YNb<sub>2</sub>Al<sub>4</sub> (I4/mmm)
functional: ML-r2SCAN meta-GGA
Poisson coefficient: 0.227

Ti<sub>4</sub>PO<sub>3</sub> (P6<sub>3</sub>/mmc)
functional: ML-r2SCAN meta-GGA
Poisson coefficient: 0.278

Sc<sub>5</sub>CuAl<sub>4</sub> (P4/mmm)
functional: ML-r2SCAN meta-GGA
Poisson coefficient: 0.274

Ca<sub>2</sub>Nb<sub>15</sub>Fe<sub>9</sub>B<sub>11</sub> (P6<sub>3</sub>/mcm)
functional: ML-r2SCAN meta-GGA
Poisson coefficient: 0.258

Ce<sub>2</sub>Br<sub>5</sub>F<sub>2</sub> (P3m1)
functional: ML-r²SCAN+U+rVV10
Poisson coefficient: 0.294

YBiGe<sub>2</sub>O<sub>7</sub> (Imma)
functional: ML-r2SCAN meta-GGA
Poisson coefficient: 0.275

Zr<sub>3</sub>In<sub>3</sub>Mo<sub>4</sub>N<sub>8</sub> (Amm2)
functional: ML-r2SCAN meta-GGA
Poisson coefficient: 0.270

AuYGe (F-43m)
functional: ML-r2SCAN meta-GGA
Poisson coefficient: 0.321

Sc<sub>4</sub>Te<sub>2</sub>As<sub>2</sub>Pt<sub>21</sub> (R-3m)
functional: ML-r2SCAN meta-GGA
Poisson coefficient: 0.356

Ca<sub>2</sub>TiAu<sub>3</sub>As<sub>4</sub> (P-4m2)
functional: ML-r2SCAN meta-GGA
Poisson coefficient: 0.395

In<sub>2</sub>SiS<sub>4</sub> (P2)
functional: ML-r2SCAN meta-GGA
Poisson coefficient: 0.260

YFeTeO<sub>6</sub> (P-31c)
functional: ML-r2SCAN meta-GGA
Poisson coefficient: 0.293